Estimated by a model fitted to DFT

Crystal & Case & Functional & Migration barrier [eV] \\
\hline
rutile GeO2 & interstitial Pd diffusion, +1 charge state & estimated hybrid DFT (HSE06) & 0.42 \\